{"formula": "CaNd3BiSi3O13", "sg": "P-3", "xc": "ML-r2SCAN", "remark": "4f levels left out", "estimated bandgap [eV]": 4.44}
{"formula": "NbCrB3", "sg": "Cmcm", "xc": "ML-r2SCAN", "mean linear CTE at 300 K [10⁻⁶/K]": 5.7}
{"formula": "Ba4Pd3Pt", "sg": "Pmm2", "xc": "ML-r2SCAN", "shear elastic modulus [GPa]": 15.5}
{"formula": "LiCl (110)–RuAl (110) interface", "xc": "ML-r2SCAN+rVV10 with HSE06 band edges", "barrier height Φ_Bn [eV]": 3.60}
{"formula": "tetragonal Th₅Cu₂As", "sg": "I4/mcm, No. 140", "case": "Vac(As)⁰ center, As-rich conditions", "xc": "ML-r2SCAN", "energy of formation [eV]": 3.95}
{"formula": "orthorhombic TiAl₆InCo₅Ni₃ (010) surface", "sg": "Cmce, No. 64", "xc": "ML-RPBE", "DFT (RPBE) adsorption energy for H* [eV]": -0.17}
{"formula": "trigonal Gd₃In₅O₁₂ (101̄0) surface", "sg": "P31m, No. 157", "xc": "ML-r2SCAN", "surface energy per unit area [J m⁻²]": 1.20}
{"formula": "rhombohedral BaCa₂V₂Se₈", "sg": "R3̄, No. 148", "xc": "ML-r2SCAN", "static dielectric constant κ": 17.1}